Surrogate-model predictions (not first-principles results):

[ML-r2SCAN] Hf₆Ga₃C₂ (space group No. 44): estimated E_gap = 0.00 eV
[ML-r2SCAN] ZrAl11 (space group Pm-3m): estimated E_gap = 0.00 eV
[ML-r2SCAN] Mn₃Te₄ (space group No. 227): estimated E_gap = 0.00 eV
[ML-r2SCAN] Li₂Ni₂Bi₃Sb₃Te₂ (space group No. 6): estimated E_gap = 0.00 eV
[ML-r²SCAN+rVV10] IrIn₁₆Sb₁₆ (space group No. 217): estimated E_gap = 0.00 eV
[ML-r²SCAN+rVV10] CaLaSnGeBi₄ (space group No. 164): estimated E_gap = 0.00 eV
[ML-r2SCAN] LiGe₅S₈ (space group No. 216): estimated E_gap = 0.00 eV
[ML-r2SCAN] Ba₅Ca₂Mg₃Mn₁₀O₃₀ (space group No. 162): estimated E_gap = 2.43 eV
[ML-r²SCAN+rVV10] LiTlCl4 (space group I-4): estimated E_gap = 2.74 eV
[ML-MS2] Cs₅Pu₁₀Sb₂Pd₃S₂₀ (space group No. 160): estimated E_gap = 0.00 eV
[ML-r²SCAN+U] NaPd₂AuO₆ (space group No. 65): estimated E_gap = 0.10 eV
[ML-r²SCAN+U] K₇C₅Cu₇O₁₂ (space group No. 33): estimated E_gap = 1.92 eV
[ML-r²SCAN+U+rVV10] HgMn₄I₈ (space group No. 166): estimated E_gap = 2.23 eV
[ML-r2SCAN] MgTi5GeAs4 (space group P4mm): estimated E_gap = 0.00 eV
[ML-r2SCAN] Ti₂Ni₂Sb₄MoRu (space group No. 119): estimated E_gap = 0.00 eV
[ML-r2SCAN] Ba₁₈P₆Pd₃Au₂ (space group No. 63): estimated E_gap = 0.00 eV